Approximate values: calculated results with some random noise added.

If approximate hybrid DFT (HSE06) is used for Hf_Al–S_N in AlN (aluminum nitride), the resulting (2+/+) level relative to the valence band maximum is about 3.8 eV.
Q: What is the approximate r2SCAN (VASP, on a learned potential's structure, cutoff ev: 450, mesh ang: 32, semicore: True) segregation energy per defect for a Σ3(112) grain boundary in W with Si for its roomy atom? A: -0.4 eV.
The short answer is that the approximate r2SCAN (VASP, relaxed) ΔΦ_Bn for the Se impurity with 4 titanium and 6 silicon neighbours in a cavity of the amorphous Ti0.50Si0.50 overlayer contacting the Si substrate (site 1 of wide sample 1) is about 0.00 eV.
As for the interface between AlAs and the GaAs(001) substrate, the VBO (AlAs relative to GaAs) with approximate hybrid DFT (HSE06) comes out at -0.6 eV.
Approximate HSE06 + spin-orbit coupling VBO (InP relative to In0.3125Al0.6875As) for InP/In0.3125Al0.6875As on In0.3125Al0.6875As(001): about -0.1 eV.
Approximate r2SCAN+rVV10 with HSE06 band edges predicts the CBO (Bi2Te2S relative to MoSe2) for the Bi2Te2S/MoSe2 vdW heterojunction to be about -1.47 eV.
Result for v_O–v_O in monoclinic hafnia (P21/c), approximate hybrid DFT (HSE06) level, (2+/+) level's depth below the conduction band minimum: about 2.03 eV.
In the approximate r2SCAN+rVV10 with HSE06 band edges description of Ru(0001) on a CaWO4(001) substrate, the Schottky barrier Φ_n is 1.8 eV.
The approximate hybrid DFT (HSE06) binding energy of the complex (positive if bound) for neutral pair from neutral constituents for Ba on Hf's site next to C on O's site in monoclinic HfO2 (P21/c) (remark: the host may rearrange around Ba_Hf(0)) is 5.57 eV.
For C_O–C_O in low quartz (silica), the binding energy of the complex (positive if bound) for neutral pair from neutral constituents expected from approximate hybrid DFT (HSE06) is 4.44 eV.
Evaluating the ΔΦ_Bn for the C-doped a-Ti0.62(Si,Ge)0.38/Si0.5Ge0.5 contact (sample 1, dopant on Ge site 3 in plane 2, with 2 Ge and 2 Si neighbors) with approximate HSE06 + spin-orbit coupling gives about -0.16 eV.
With approximate hybrid DFT (HSE06), the binding energy of the complex (positive if bound) for neutral pair from neutral constituents for C_N–Zn_Ga in GaN (gallium nitride) is 0.59 eV.
Approximate r2SCAN+rVV10 with HSE06 band edges predicts the VBO (BiITe relative to GaSe) for the GaSe/BiITe vdW heterojunction (remark: this method failed a lab check: barrier for holes) to be 0.45 eV.
Applied to Ga_Si–v_Si in 4H-silicon carbide (remark: Ga_Si–v_Si can rearrange into a lower defect), approximate hybrid DFT (HSE06) gives the (2-/3-) level relative to the valence band maximum as about 2.8 eV.
The value we adopt for the approximate hybrid DFT (HSE06) metastable (6+/5+) level's depth below the conduction band minimum of C_O–F_O in corundum (aluminum oxide) (remark: C_O–F_O(+5) may not be converged; the host may rearrange around C_O–F_O(+5)) is 7.00 eV.
We consider Fe migration by the vacancy mechanism in InP (F-43m, zinc-blende, on In's site, paired with a vacancy of In, charge -3, unpaired electrons: 5), for which the approximate DFT (r2SCAN) energy at the top of the highest solute-atom jump is about 1.4 eV.
